Estimates from a network trained on simulations for possibly hypothetical materials (not simulated directly):

We ran ML-r2SCAN+rVV10 on In<sub>2</sub>NiPdSn<sub>8</sub> in P4/mmm, #123 and found that its A^U is 3.6.

We ran ML-r²SCAN on Ag<sub>7</sub>O<sub>6</sub>Sb in R3, #146 and found that its A^U is 1.87.

When Y4PTe3 in Cmmm is calculated with ML-r2SCAN+rVV10, the A^U is 1.20.

We ran ML-r²SCAN on UCo15Ni4Ge5B2 in P4/mmm and found that its A^U is 0.30.

When Mn<sub>2</sub>Nb<sub>4</sub>O<sub>23</sub>P<sub>4</sub> in P1, #1 is calculated with ML-r2SCAN+U, the A^U is 0.73.

When O<sub>18</sub>Sr<sub>6</sub>W<sub>4</sub>Zn in C2/c, #15 is calculated with ML-r2SCAN+U, the A^U is 0.36.

We ran ML-r²SCAN on CeSm2Ru2 in C2/c and found that its A^U is 0.54.

When Cs<sub>3</sub>S<sub>14</sub>V<sub>7</sub> in R-3, #148 is calculated with ML-r²SCAN, the A^U is 1.10.

When Be<sub>29</sub>La<sub>2</sub>Si<sub>4</sub> in P321, #150 is calculated with ML-r²SCAN, the A^U is 0.047.

We ran ML-r²SCAN on Y2CoGe in Amm2 and found that its A^U is 0.56.

When YMo6Te8 in R-3 is calculated with ML-r2SCAN+rVV10, the A^U is 1.42.

We ran ML-r²SCAN on CuHfSe<sub>5</sub>Sr<sub>2</sub> in Cmc2<sub>1</sub>, #36 and found that its A^U is 0.79.